crystal & space group & case & theory & remark & formation energy with Fermi level in mid gap [eV] \\
\hline
RhBiSe & P2$_1$3 & interstitial H atom (H$_\text{i}$), at the chemical potential limit most favorable to the defect & ML-r2SCAN with HSE06 band edges & further charges may be stable & 1.2 \\